Output of a DFT surrogate for real and hypothetical materials (not simulated directly):

ML-HSE06 run on ClGeLaO₃ in C2/m, No. 12, (15-2) slab, from the bulk band edges finished: E_vac − E_VBM = 8.19 eV
ML-HSE06 run on Ba₂Ge₄Se₇Te₃ in R32, No. 155, (0001) slab, from the bulk band edges finished: E_vac − E_VBM = 5.53 eV
ML-HSE06 run on BiO₆VZn₂ in Pnma, No. 62, (101) slab, from the bulk band edges finished: E_vac − E_VBM = 6.97 eV
ML-r2SCAN run on Bi₁₄F₇Ga₃La₈O₃₄ in C2/c, No. 15, (110) slab, from the bulk band edges finished: E_vac − E_VBM = 5.67 eV
ML-HSE06 run on Na9ZnMn2O3F9 in R3m, (0001) surface, from the bulk band edges finished: E_vac − E_VBM = 4.35 eV
ML-HSE06 run on Al₂Co₉O₃₀P₆Sr₃ in P-1, No. 2, (011) slab, from the bulk band edges finished: E_vac − E_VBM = 6.84 eV
ML-r2SCAN+rVV10 run on CaH₃Mn₇NO₄ in Pca2₁, No. 29, (120) slab, from the bulk band edges finished: E_vac − E_VBM = 3.77 eV
ML-r2SCAN+U run on AgC₂NiO₆ in C2/c, No. 15, (110) slab, from the bulk band edges finished: E_vac − E_VBM = 7.14 eV